Estimated by a model fitted to DFT

orthorhombic Ag2GeS3(110)/hexagonal MnTe(10-10) interface | ML-predicted r²SCAN+rVV10 | work of separation: 0.62 J/m²
cubic CuI(110)/tetragonal Na2HgO2(110) interface | ML-predicted r²SCAN+rVV10 | work of separation: 0.19 J/m²
P63/mmc PdTe(10-10) on P-421m BaS3(100) | ML-predicted r²SCAN+rVV10 (remark: this method failed a lab check: work of separation) | work of separation: 0.38 J/m²
orthorhombic MgSiN2(010)/tetragonal TmOI(001) interface | ML-predicted r²SCAN+rVV10 | work of separation: 0.27 J/m²
Pm-3m KMgF3(100) on I-43m Li3NbO4(100) | ML-predicted r²SCAN+rVV10 | work of separation: 0.57 J/m²
zircon-type YVO4(100)/enargite Cu3AsS4(010) interface | ML-predicted r²SCAN+rVV10 | work of separation: 0.72 J/m²
cubic PrB6(111)/orthorhombic RuP2(001) interface | ML-predicted r²SCAN+rVV10 (remark: this method failed a lab check: work of separation) | work of separation: 2.23 J/m²
Pm-3m TbHg(110) on P63/mmc Hf(10-10) | ML-predicted r²SCAN+rVV10 | work of separation: 2.87 J/m²
orthorhombic NbB(001)/monoclinic Pt6Si5(001) interface | ML-predicted r²SCAN+rVV10 | work of separation: 3.72 J/m²
P63/mmc PdTe(10-10) on Fm-3m LaSe(100) | ML-predicted r²SCAN+rVV10 | work of separation: 1.45 J/m²
Ga2O3(0001) (corundum structure)–Zr(0001) interface | ML-predicted r²SCAN+rVV10 (remark: this method failed a lab check: a work of adhesion's change between two substrates) | work of separation: 2.59 J/m²
tetragonal FePt(101)/fcc Pd(111) interface | ML-predicted r²SCAN+rVV10 | work of separation: 4.28 J/m²
antifluorite Ir2P(111)/trigonal La2O2S(0001) interface | ML-predicted r²SCAN+rVV10 (remark: this method failed a lab check: work of separation) | work of separation: 1.64 J/m²
Pbam Y4C5(010) on P21/m TiS3(101) | ML-predicted r²SCAN+rVV10 (remark: this method failed a lab check: work of separation) | work of separation: 2.41 J/m²
fcc Pd(111)/cubic TmAu(111) interface | ML-predicted r²SCAN+rVV10 | work of separation: 3.78 J/m²
hexagonal Hf3Al3C5(0001)/stannite Cu2CdGeTe4(110) interface | ML-predicted r²SCAN+rVV10 (remark: this method failed a lab check: work of separation) | work of separation: 1.61 J/m²
cubic LuRh2(111)/TiSi2(010) [Cmcm] interface | ML-predicted r²SCAN+rVV10 | work of separation: 4.63 J/m²
hexagonal V2AlC(0001)/rhombohedral CaSnF6(01-12) interface | ML-predicted r²SCAN+rVV10 (remark: this method failed a lab check: work of separation) | work of separation: 2.69 J/m²
hexagonal Hf5Ge3(10-10)/fcc Rh(110) interface | ML-predicted r²SCAN+rVV10 | work of separation: 5.53 J/m²
hexagonal ZrB2(10-11)/cubic Mo3Ga(100) interface | ML-predicted r²SCAN+rVV10 | work of separation: 3.87 J/m²
body-centered tetragonal In(110)/tetragonal SrWO4(112) interface | ML-predicted r²SCAN+rVV10 (remark: this method failed a lab check: work of separation) | work of separation: 0.46 J/m²
tetragonal Hf2Si(211)/fcc Th(111) interface | ML-predicted r²SCAN+rVV10 | work of separation: 2.75 J/m²
α-MoGe2(100)/orthorhombic Y4C5(010) interface | ML-predicted r²SCAN+rVV10 | work of separation: 2.21 J/m²
orthorhombic Mo2C(101)/rhombohedral RbDyO2(0001) interface | ML-predicted r²SCAN+rVV10 (remark: this method failed a lab check: work of separation) | work of separation: 0.53 J/m²
Fm-3m Co2FeSi(100) on P-6m2 WC(11-20) | ML-predicted r²SCAN+rVV10 | work of separation: 4.96 J/m²
cubic SrO(100)/cubic NbRuSb(110) interface | ML-predicted r²SCAN+rVV10 | work of separation: 1.13 J/m²
cubic ZrB12(100)/hexagonal AlN(11-20) interface | ML-predicted r²SCAN+rVV10 (remark: this method failed a lab check: work of separation) | work of separation: 3.56 J/m²
rhombohedral NdAlO3(10-14)/rock-salt LiI(100) interface | ML-predicted r²SCAN+rVV10 | work of separation: 0.57 J/m²
RuAl(110) on Al-ended AlB2(0001) (aluminium diboride structure) | ML-predicted r²SCAN+rVV10 (remark: this method has passed no lab check, and failed one on pairs that react) | work of separation: 4.27 J/m²
hexagonal Mg(10-10)/cubic HfB12(100) interface | ML-predicted r²SCAN+rVV10 | work of separation: 2.77 J/m²
TiSi2(111) [Fddd]/NaCl-type ThGe(100) interface | ML-predicted r²SCAN+rVV10 | work of separation: 1.87 J/m²
TiAl-terminated Ti3AlN(111) (antiperovskite structure)–Ni(001) interface | ML-predicted r²SCAN+rVV10 (remark: this method has passed no lab check, and failed one on pairs that react) | work of separation: 5.14 J/m²